A native Mg interstitial in Mg₃WN₄ [Pmn2₁] was studied in ML-r2SCAN with HSE06 band edges (remark: further charges may be stable), where its transition level ε(+/0) measured from the VBM equals 3.85 eV.

Within ML-r2SCAN meta-GGA, non-crystalline Si₀.₆₃Al₀.₂Ba₀.₁₇OxNy (N/(N+O) = 0.46) (remark: a learned potential made the glass) is found to have a static dielectric constant ε0 of 9.0.

The neutral vanadium vacancy in ScHfV₂O₆ [P1] (vanadium chemical potential at its upper limit) was studied in ML-r2SCAN+U, where its formation energy equals 2.10 eV.

The (011) surface of Na4Ti3Fe2SiO12 [Immm] was studied in ML-r2SCAN meta-GGA, where its ionization potential equals 3.02 eV.

Within ML-HSE06 hybrid DFT, GdZnAsO [P4/nmm] is found to have an optical permittivity ε_opt of 8.7.

Within ML-r2SCAN meta-GGA, largely disordered Ca3Mo on amorphous HfO2 (remark: a learned potential made the glass) is found to have an unrelaxed interfacial separation energy per unit area of 3.42 J/m2.

Within ML-r2SCAN+U, NiSn₂Ti₃(PO₄)₆ [Cc] is found to have an effective mass of a hole (m*h) of 13.6 m_e.

CrRu [Pm-3m] was studied in ML-r2SCAN meta-GGA, where its electrical resistivity at 300 K equals 23.9 uOhm cm.

Within an ML model of the study of a defect (r2SCAN+rVV10, against HSE06's band edges), a C substitutional on Se in GeSe₂ [Ibam] (remark: further charges may be stable) is found to have a ΔHf of the defect at EF = E_VBM + Eg/2 in its most favorable growth limit of 3.67 eV.

The (112̄0) face of Ca₃Rh₂ [R3̄c] was studied in ML-r2SCAN meta-GGA, where its DFT-r2SCAN adsorption energy of atomic oxygen equals -1.89 eV.

Within ML-DFT (PBEsol), ZrNb3Al2S2 [R3m] is found to have an electrical resistivity at 300 K of 49 uOhm cm.

Within ML-r2SCAN meta-GGA, NaSnCo [P4/nmm] is found to have a shear modulus of 19.0 GPa.